Surrogate-model predictions

| crystal | functional | remark | result |
|---|---|---|---|
| V3Sn(100) [Pm-3n] on a NaLuS2(10-14) [R-3m] substrate | ML-estimated r2SCAN+rVV10 | this method failed a lab check: work of separation | interface separation energy 1.17 J/m^2 |
| P42/mnm RuO2(101) on F-43m GaN(110) | ML-estimated r2SCAN+rVV10 | this method failed a lab check: work of separation | interface separation energy 2.16 J/m^2 |
| Fm-3m Co2MnSi(110) on Pm-3m VTc(100) | ML-estimated r2SCAN+rVV10 | - | interface separation energy 4.79 J/m^2 |
| Fm-3m Co2MnSn(110) on Pm-3m RuAl(110) | ML-estimated r2SCAN+rVV10 | - | interface separation energy 4.83 J/m^2 |
| La(0001) [P63/mmc] on a PdHg(101) [P4/mmm] substrate | ML-estimated r2SCAN+rVV10 | - | interface separation energy 2.49 J/m^2 |
| LiPd(10-10) [P-6m2] on a CaGeN2(001) [I-42d] substrate | ML-estimated r2SCAN+rVV10 | this method failed a lab check: work of separation | interface separation energy 2.1 J/m^2 |
| R-3m Ca2PI(10-14) on F-43m HfPdSn(100) | ML-estimated r2SCAN+rVV10 | - | interface separation energy 1.69 J/m^2 |
| PdCoO2(01-12) [R-3m] on a WSi2(101) [I4/mmm] substrate | ML-estimated r2SCAN+rVV10 | - | interface separation energy 2.52 J/m^2 |
| PdHg(110) [P4/mmm] on a VRh3(110) [Pm-3m] substrate | ML-estimated r2SCAN+rVV10 | - | interface separation energy 2.98 J/m^2 |
| HfTe2(0001) [P-3m1] on an YPt2(110) [Fd-3m] substrate | ML-estimated r2SCAN+rVV10 | - | interface separation energy 1.07 J/m^2 |
| Im-3m Nb(100) on P42/mnm MoO2(100) | ML-estimated r2SCAN+rVV10 | - | interface separation energy 3.01 J/m^2 |
| LaYO3(110) [Pnma] on a MgSiAs2(100) [I-42d] substrate | ML-estimated r2SCAN+rVV10 | - | interface separation energy 1.99 J/m^2 |
| LaCuOSe(101) [P4/nmm] on a KH(100) [Fm-3m] substrate | ML-estimated r2SCAN+rVV10 | - | interface separation energy 0.65 J/m^2 |
| NbSe2(0001) [P63/mmc] on a ZrSi(001) [Cmcm] substrate | ML-estimated r2SCAN+rVV10 | - | interface separation energy 1.44 J/m^2 |
| Sc5Ge3(0001) [P63/mcm] on a NiGe(101) [Pnma] substrate | ML-estimated r2SCAN+rVV10 | - | interface separation energy 2.92 J/m^2 |
| B-type pentoxide-structured Nb2O5(100)/CuZn(110) interface | ML-estimated r2SCAN+rVV10 | this method failed a lab check: a work of adhesion's change between two substrates | work of interfacial separation per unit area 0.88 J/m^2 |
| rock salt-structured ScN(001)/Be(0001) interface | ML-estimated r2SCAN+rVV10 | this method failed its lab check | work of interfacial separation per unit area 1.35 J/m^2 |
| NiB(111) [Cmcm] on a NdOBr(001) [P4/nmm] substrate | ML-estimated r2SCAN+rVV10 | this method failed a lab check: work of separation | interface separation energy 0.29 J/m^2 |
| TiAl3(001) [I4/mmm] on a ZrO2(100) [P42/nmc] substrate | ML-estimated r2SCAN+rVV10 | this method failed a lab check: work of separation | interface separation energy 1.67 J/m^2 |
| CaWO4(101) [I41/a] on a MgO2H2(0001) [P-3m1] substrate | ML-estimated r2SCAN+rVV10 | - | interface separation energy 0.67 J/m^2 |
| Yb(110) [Fm-3m] on a ZrRu(110) [Pm-3m] substrate | ML-estimated r2SCAN+rVV10 | - | interface separation energy 2.21 J/m^2 |
| C2/m CuAl(001) on Im-3m Na(100) | ML-estimated r2SCAN+rVV10 | - | interface separation energy 1.44 J/m^2 |
| Ag(110) [Fm-3m] on a ScGe(001) [Cmcm] substrate | ML-estimated r2SCAN+rVV10 | - | interface separation energy 1.65 J/m^2 |
| V3Sn(111) [Pm-3n] on a WTe2(001) [Pmn21] substrate | ML-estimated r2SCAN+rVV10 | - | interface separation energy 1.69 J/m^2 |